{"formula": "CrGeTe₃(0001) (R-3)/MoO₃(100) (Pnma) interface", "xc": "ML-r2SCAN+rVV10 with HSE06 band edges", "conduction offset (film less substrate) [eV]": 0.38}
{"formula": "SrBr₂(110) (P4/n)/CuInS₂(101) (I-42d) interface, coincidence cell 2", "xc": "ML-r2SCAN+rVV10 with HSE06 band edges", "conduction offset (film less substrate) [eV]": 2.36}
{"formula": "Ba₂ZrO₄(001) (I4/mmm)/In₂AsP(100) (P-4m2) [zincblende (110)] interface, coincidence cell 3", "xc": "ML-r2SCAN+rVV10 with HSE06 band edges", "conduction offset (film less substrate) [eV]": 1.75}
{"formula": "InS(101) (Pnnm)/PbBr₂(001) (Pnma) interface", "xc": "ML-r2SCAN+rVV10 with HSE06 band edges", "conduction offset (film less substrate) [eV]": -0.32}
{"formula": "TlBr(100) (Pm-3m)/MgSe(100) (Fm-3m) interface", "xc": "ML-r2SCAN+rVV10 with HSE06 band edges", "conduction offset (film less substrate) [eV]": -0.90}
{"formula": "F-43m GaSb(100) on R-3m RbLaS2(10-11)", "xc": "ML-r2SCAN+rVV10 with HSE06 band edges", "conduction offset (film less substrate) [eV]": -0.18}
{"formula": "Mg₂Ge(111) (Fm-3m)/CsS(101) (Immm) interface, coincidence cell 2", "xc": "ML-r2SCAN+rVV10 with HSE06 band edges", "conduction offset (film less substrate) [eV]": -0.15}
{"formula": "KNO₃(11-20) (R3m)/SrTe(100) (Fm-3m) interface", "xc": "ML-r2SCAN+rVV10 with HSE06 band edges", "conduction offset (film less substrate) [eV]": -1.09}
{"formula": "KCl(100) (Fm-3m)/Sr₄As₂O(101) (I4/mmm) interface", "xc": "ML-r2SCAN+rVV10 with HSE06 band edges", "conduction offset (film less substrate) [eV]": 0.49}
{"formula": "BaF₂(110) (Fm-3m)/Gd₂Sn₂O₇(110) (Fd-3m) interface", "xc": "ML-r2SCAN+rVV10 with HSE06 band edges", "remark": "4f levels left out", "conduction offset (film less substrate) [eV]": 2.12}
{"formula": "GeS(001) (Pnma)/BaTiO₃(110) (P4mm) interface", "xc": "ML-r2SCAN+rVV10 with HSE06 band edges", "conduction offset (film less substrate) [eV]": 1.05}
{"formula": "Pnma CaTiO3(010) on P4/nmm LaOCl(001)", "xc": "ML-r2SCAN+rVV10 with HSE06 band edges", "conduction offset (film less substrate) [eV]": -0.20}
{"formula": "Bi₂Se₃(0001) (R-3m)/SrAgP(0001) (P6₃/mmc) interface, coincidence cell 2", "xc": "ML-r2SCAN+rVV10 with HSE06 band edges", "conduction offset (film less substrate) [eV]": -1.84}
{"formula": "I-42d CuBS2(101) on P63/mmc MoTe2(0001), fit 2", "xc": "ML-r2SCAN+rVV10 with HSE06 band edges", "conduction offset (film less substrate) [eV]": 1.43}
{"formula": "P41212 MgAs4(100) on R-3m CaCN2(01-12), fit 2", "xc": "ML-r2SCAN+rVV10 with HSE06 band edges", "conduction offset (film less substrate) [eV]": -1.85}
{"formula": "Fm-3m HfO2(110) on Pnma Ca2Si(100)", "xc": "ML-r2SCAN+rVV10 with HSE06 band edges", "conduction offset (film less substrate) [eV]": 0.46}